# Approximate values from a learned model for real and hypothetical materials

[an ML model of a dielectric-dependent hybrid + SOC] SrHfxTi1−xO3 (x = 0.75)/LaScO3, coherently strained to (001)-oriented BaTiO3 (remark: this method failed a lab check): conduction band offset Ec(second layer) − Ec(first layer) = 1.5 eV
[ML-r²SCAN+rVV10 with HSE06 band edges] cubic GaP(110)/orthorhombic Bi2S3(100) stack, fit 2: valence band offset Ev(film) − Ev(substrate) = 1.0 eV
[ML-HSE06 + SOC] InxAl1−xSb (x = 0.4375)/InAs, coherently strained to (110)-oriented InAs0.4375P0.5625 (remark: this method failed a lab check): conduction band offset Ec(second layer) − Ec(first layer) = -1.0 eV
[an ML model of the study of adsorption in HSE06 (starting from r²SCAN+rVV10's structures)] Zn2Al2S5 (I-4m2), (114) surface: HSE06 ΔE_ads(H) = 1.3 eV
[ML-r²SCAN] BeZnS2 (R-3): static εr = 8
[ML-r²SCAN] amorphous Fe71Al14Mo15 (remark: a learned potential made the glass): density = 7.5 g/cm³
[ML-r²SCAN+rVV10] cubic RuAl(100) on perovskite GdGaO3(110) (remark: this method failed a lab check): separation work = 2.3 J/m2
[ML-r²SCAN] Th2HPo3 (Ibam): ΔHf = -1.0 eV atom⁻¹